non-crystalline ZrO₂–Ta₂O₅ (90.1 mol% ZrO₂, 9.9 mol% Ta₂O₅) / ML-r2SCAN+rVV10 (remark: a learned potential made the glass) / volumetric mass density 6.08 g/cc
amorphous In56Zn30Sn14 oxide / ML-r2SCAN+rVV10 (remark: a learned potential made the glass) / volumetric mass density 6.57 g/cc
non-crystalline Hf₂₈Te₂₀Se₅₂ (at.%) / ML-r2SCAN+rVV10 (remark: a learned potential made the glass) / volumetric mass density 7.19 g/cc
non-crystalline (La₂O₃)₀.₃₇(HfO₂)₀.₅₆₂(TiO₂)₀.₀₆₈ / ML-r2SCAN+rVV10 (remark: a learned potential made the glass) / volumetric mass density 7.35 g/cc
non-crystalline TiO₂–Y₂O₃ (91.3 mol% TiO₂, 8.7 mol% Y₂O₃) / ML-r2SCAN+rVV10 (remark: a learned potential made the glass) / volumetric mass density 4.19 g/cc
non-crystalline (SiO₂)₀.₅₉(ZrO₂)₀.₂₅(BaO)₀.₁₆ / ML-r2SCAN+rVV10 (remark: a learned potential made the glass) / volumetric mass density 3.61 g/cc
amorphous Ba37Te45Se18 / ML-r2SCAN+rVV10 (remark: a learned potential made the glass) / volumetric mass density 5.31 g/cc
amorphous Ni66Sn17In10Zn7 oxide / ML-r2SCAN+rVV10 (remark: a learned potential made the glass) / volumetric mass density 6.15 g/cc
amorphous Fe62B16Ta22 / ML-DFT (r2SCAN) (remark: a learned potential made the glass) / volumetric mass density 10.49 g/cc
amorphous Hf76B24 oxynitride with 70% N / ML-r2SCAN+rVV10 (remark: a learned potential made the glass) / volumetric mass density 8.93 g/cc
non-crystalline Ga₁₅Ge₅₂Se₃₃ (at.%) / ML-r2SCAN+rVV10 (remark: a learned potential made the glass) / volumetric mass density 5.01 g/cc
amorphous S64Pb36 oxide / ML-r2SCAN+rVV10 (remark: a learned potential made the glass) / volumetric mass density 4.87 g/cc
non-crystalline TiO₂–ZrO₂ (75 mol% TiO₂, 25 mol% ZrO₂) / ML-r2SCAN+rVV10 (remark: a learned potential made the glass) / volumetric mass density 4.37 g/cc
amorphous B71Al18W11 oxide / ML-r2SCAN+rVV10 (remark: a learned potential made the glass) / volumetric mass density 2.77 g/cc
a-Ni₇₁Pd₂₄Al₅ (at.%) / ML-DFT (r2SCAN) (remark: a learned potential made the glass) / volumetric mass density 9.54 g/cc
amorphous Zr74Ba19Nb7 oxide / ML-r2SCAN+rVV10 (remark: a learned potential made the glass) / volumetric mass density 5.34 g/cc
non-crystalline Sn₄Ge₃₄Se₆₂ (at.%) / ML-r2SCAN+rVV10 (remark: a learned potential made the glass) / volumetric mass density 4.44 g/cc
non-crystalline (WO₃)₀.₆₇₅(Al₂O₃)₀.₂₀₅(SiO₂)₀.₁₂ / ML-r2SCAN+rVV10 (remark: a learned potential made the glass) / volumetric mass density 4.63 g/cc
non-crystalline (WO₃)₀.₆₆₇(B₂O₃)₀.₂₁₃(P₂O₅)₀.₁₂ / ML-r2SCAN+rVV10 (remark: a learned potential made the glass) / volumetric mass density 4.20 g/cc
non-crystalline HfO₂–GeO₂ (88 mol% HfO₂, 12 mol% GeO₂) / ML-r2SCAN+rVV10 (remark: a learned potential made the glass) / volumetric mass density 8.88 g/cc
non-crystalline Fe₃₁Mo₄Si₃₆B₂₉ (at.%) / ML-DFT (r2SCAN) (remark: a learned potential made the glass) / volumetric mass density 5.66 g/cc
amorphous Hf68Nb32 oxide / ML-r2SCAN+rVV10 (remark: a learned potential made the glass) / volumetric mass density 7.72 g/cc
amorphous In84Ni16 oxide / ML-r2SCAN+rVV10 (remark: a learned potential made the glass) / volumetric mass density 6.79 g/cc
non-crystalline Al₂O₃–La₂O₃ (84 mol% Al₂O₃, 16 mol% La₂O₃) / ML-r2SCAN+rVV10 (remark: a learned potential made the glass) / volumetric mass density 3.83 g/cc
non-crystalline (GeO₂)₀.₄₁(ZnO)₀.₄(SiO₂)₀.₁₉ / ML-r2SCAN+rVV10 (remark: a learned potential made the glass) / volumetric mass density 4.24 g/cc
amorphous Ti72B15Al13 / ML-DFT (r2SCAN) (remark: a learned potential made the glass) / volumetric mass density 4.30 g/cc
amorphous Ta58B25Fe17 / ML-DFT (r2SCAN) (remark: a learned potential made the glass) / volumetric mass density 14.07 g/cc
a-Mo₇₈Si₁₈B₄ (at.%) / ML-DFT (r2SCAN) (remark: a learned potential made the glass) / volumetric mass density 8.89 g/cc
amorphous Si43In21W36 / ML-r2SCAN+rVV10 (remark: a learned potential made the glass) / volumetric mass density 9.99 g/cc
amorphous In7S74Te19 / ML-r2SCAN+rVV10 (remark: a learned potential made the glass) / volumetric mass density 3.32 g/cc
non-crystalline (In₂O₃)₀.₃₈₈(Ga₂O₃)₀.₁₆₃(SiO₂)₀.₂₆₄(SnO₂)₀.₁₈₆ / ML-r2SCAN+rVV10 (remark: a learned potential made the glass) / volumetric mass density 5.77 g/cc
amorphous Hf39La33K25Si3 oxide / ML-r2SCAN+rVV10 (remark: a learned potential made the glass) / volumetric mass density 6.61 g/cc